None of the values below was calculated or measured; each is a machine-learned estimate of what the named method would yield. Some random noise has been added.

For the Cl_{O}–V_{Y} complex in cubic Y2O3 (Ia-3, #206), the surrogate HSE06 E_bind (energy cost of separating the pair) for neutral defects is 5.94 eV.
The binding energy E_b (neutral defects, > 0 is attractive) for the (Va_{La}–Si_{Al}) defect complex in rhombohedral LAO, according to surrogate HSE06, is 3.9 eV.
System: a niobium–carbon defect pair (Nb_Zn–Cᵢ) in ZnO; functional: surrogate HSE06; E_b for neutral pair from neutral constituents (> 0 is attractive): about 2.9 eV.
The short answer is that the surrogate HSE06 binding energy of the complex for neutral pair from neutral constituents (energy released on pairing) for a sulfur substitutional on nitrogen paired with an interstitial aluminum atom (S_N–Al_i) in alpha-GaN is 0.0 eV.
Method: surrogate HSE06; property: binding energy (cost of moving the two defects far apart, all species neutral); structure: a pair of adjacent defects in 1L-MoSe2 comprising an added Mo atom on top of the layer and an empty Mo lattice site; value: about 6.9 eV.
If you need the binding energy (positive if they attract) (between neutral defects) for Br on N's site next to vanadium on Si's site in beta-Si3N4 (P63/m), surrogate HSE06 gives about 2.5 eV.
If surrogate HSE06 is used for a complex of substitutional antimony on the germanium site and a tungsten interstitial in α-quartz germanium dioxide (P3121), the resulting binding energy (positive if they attract) (between neutral defects) is about 1.22 eV.
We consider a defect pair of an antimony-for-nitrogen substitution and a selenium-for-nitrogen substitution ($\mathrm{Sb_{N}}$–$\mathrm{Se_{N}}$) in β-trisilicon tetranitride (#176), for which the surrogate HSE06 binding energy of the complex (> 0 is attractive) for neutral pair from neutral constituents is 1.02 eV.
With exchange and correlation described by surrogate HSE06, the binding energy (positive if they attract) (between neutral defects) for the Ni-Cl pair (Niᵢ–Cl_{N}) in c-BN is about 1.51 eV.
The surrogate HSE06 prediction for the neutral complex binding energy of the 1NN complex of O substituting for S with the Cl_S substitutional defect in 1L-MoS2 is 1.1 eV.
In the case of nitrogen at an interstitial site complexed with lithium at an interstitial site in InGaZnO$_4$ (P2/m, monoclinic, an ordered alloy), the complex binding energy for neutral defects (positive = bound) from surrogate HSE06 is 2.4 eV.
For a system consisting of a pair made of a tellurium dopant on an oxygen site and the zirconium interstitial (Te$_{\mathrm{O}}$–Zr$_{\mathrm{i}}$) in o-hafnium dioxide (Pca2$_1$), the surrogate HSE06 binding energy E$_b$ (neutral pair from neutral constituents, > 0 is attractive) is about 0.2 eV.
The entry for the C_As-H_i complex in zincblende aluminum arsenide (F-43m) records the surrogate HSE06 binding energy for neutral pair from neutral constituents (> 0 is attractive) as 2.9 eV.
Checked the surrogate HSE06 association energy (neutral defects, energy cost of separating the pair) for Bi on In's site next to Cu on In's site in bixbyite In2O3 (Ia-3) and got about 2.0 eV.
